ML estimates for materials that may not exist

trigonal Mg2ThSiN4 [No. 152], Mg(i) diffusion, ion charge: 2, path: the easiest
functional: ML-HSE06 on a learned potential's paths
E_mig: 0.56 eV

rhombohedral Zn3Ga4As4S3 [No. 160], fluorine substituting for sulfur
functional: ML-HSE06 hybrid DFT
remark: further charges may be stable
(+1/0) CTL above the VBM: 1.19 eV

interface of SrSn0.25Ti0.75O3 with PbHf0.5Ti0.5O3, pseudomorphic on Y0.5Bi0.5GaO3(001)
functional: an ML model of a dielectric-dependent hybrid+SOC
remark: this method failed a lab check
valence band offset (first layer relative to the second layer): -1.19 eV

CsY8Zn15Au16 [Pca21]
functional: ML-r2SCAN meta-GGA
modulus of rigidity (G): 23.7 GPa

BeO_x-inserted amorphous SiO2/HfO2 at a cation dose of 10.9×10¹⁴ cm⁻²
functional: ML-r2SCAN meta-GGA
remark: a learned potential made the glass; this method failed a lab check; the HfO2 is largely crystalline
threshold voltage shift ΔV_th: 0.054 V

4H-SiC/a-Ta0.6Ga0.4O2.1 interface
functional: ML-r²SCAN with hybrid band edges
remark: a learned potential made the glass; this method failed a lab check
conduction band offset (insulator relative to the semiconductor): 0.49 eV

monoclinic rhodium diphosphide [No. 14], gallium substituting for phosphorus
functional: ML-r²SCAN with HSE06 band edges
remark: further charges may be stable
(+1/0) CTL above the VBM: 0.16 eV

tetragonal Rb3NaMgSe2I2 [No. 119], (105) face
functional: ML-r²SCAN+rVV10
surface formation energy: 0.33 J m⁻²

bcc aluminium, titanium dissolved at low concentration
functional: ML-r2SCAN meta-GGA
solution energy relative to the elemental solute: -1.10 eV

Pt3Sn(111) on Sc2O3(110)
functional: ML-r²SCAN+rVV10 with HSE06 band edges
Schottky barrier to the conduction band: 2.87 eV

Zr6V6BCO4 [P-3m1]
functional: ML-r2SCAN meta-GGA
free-carrier plasma frequency: 2.59 eV

rhombohedral Al10Si3TeO24 [No. 148], (0001) face
functional: ML-r2SCAN meta-GGA
ionization potential: 7.51 eV

V(110) on LaGaO3(100)
functional: ML-r²SCAN+rVV10 with HSE06 band edges
Schottky barrier to the conduction band: 1.27 eV

(Ho,Dy)O_x-inserted amorphous SiO2/HfO2 (inserted cations: 50% Ho, 50% Dy)
functional: ML-r2SCAN meta-GGA
remark: a learned potential made the glass; this method failed a lab check; the HfO2 is largely crystalline
threshold voltage shift ΔV_th: -0.361 V

hexagonal terbium indate [No. 185]
functional: ML-r2SCAN meta-GGA
clamped-ion permittivity ε_∞ computed with the r2SCAN functional: 4.10

interface of In0.25Ga0.75As0.5625Sb0.4375 with InP, pseudomorphic on Ge(110)
functional: ML-HSE06+SOC
remark: this method failed a lab check
conduction band offset (second layer relative to the first layer): 0.00 eV